Estimates, from a fitted model

ML-estimated Debye temperature [K]
Nb0.79B0.21 is 440
Mg$_{2}$Ga$_{2}$Se$_{5}$ is 240
ZrCd$_{2}$C$_{2}$ is 380
SrFeGeO5 is 430
LaRhAs$_{2}$ is 300
ErCoAs is 300
Ca$_{5}$AgPb$_{3}$ is 210
Y$_{3}$CoGa$_{2}$ is 310
CeMo$_{2}$Si$_{2}$Ir (P4/mmm, #123) is 320
Ce2B5 is 520
SrGeMo$_{4}$ (F$\bar{4}$3m, #216) is 310
Ba$_{5}$Ru$_{2}$O$_{9}$ is 340
MgRh3C is 340
In$_{0.9}$Ga$_{0.1}$ is 120
FePdTe is 200
FeCoSn$_{0.63}$Sb$_{0.37}$ is 330
Ga$_{2}$Y$_{3}$C is 360
CrCu$_{2}$Se is 250
SrOAs is 280
HgNi3N is 270
Ni$_{1.9}$Co$_{0.1}$P is 400
Cr$_{1.9008}$Yb$_{0.0792}$Se$_{3}$ is 280
NdSm$_{0.12}$P$_{11.88}$Os$_{4}$ is 480
Mn$_{2}$Co$_{0.9}$N$_{0.1}$In is 320